* Zr5Mg3F12 (space group #189): ML-DFT (r2SCAN) vibrational free energy (200 K) 38.5 meV/atom